# Learned estimates of DFT results for real and hypothetical materials (not calculations)

With ML-r2SCAN+rVV10 with HSE06 band edges, we obtain for the Va(Cl) defect in hexagonal Cl3Gd (remark: further charges may be stable) a (0/-1) CTL above the VBM of 5.03 eV.
With ML-DFT (r2SCAN), we obtain for CaCo2AlSi2 (space group Cmcm) a predicted VBM–CBM gap of 0.00 eV.